Y2ScNi4P3 (P21) by ML-r2SCAN meta-GGA -> intraband plasma frequency 2.13 eV
V5RbTe8 (C2/m) by ML-r2SCAN+rVV10 -> incompressibility 44.2 GPa
Ga5RuMg4 (P32) by ML-r2SCAN meta-GGA -> predicted band gap 0.00 eV
amorphous Ge–Sb–Te (43 at.% Ge, 12 at.% Sb and 45 at.% Te) by ML-r2SCAN+rVV10 (remark: a learned potential made the glass) -> ΔE_form 0.08 eV atom⁻¹
CsTe3Se (P-1) by ML-r2SCAN meta-GGA -> electronic part of the relative permittivity at the r²SCAN level 11.4
amorphous Hf0.64Al0.2Mg0.16Ox by ML-r2SCAN+rVV10 (remark: a learned potential made the glass) -> modulus of elasticity 150 GPa
Fm-3m Cs2PbCl6(110) on I4/mmm Ca4As2O(001) by ML-r2SCAN+rVV10 with HSE06 band edges -> valence band offset E_v(film) − E_v(substrate) -2.15 eV
Fe(110) on ZrO2-ended BaZrO3(001) (cubic perovskite structure) by ML-r2SCAN+rVV10 with HSE06 band edges -> barrier height Φ_Bn 1.34 eV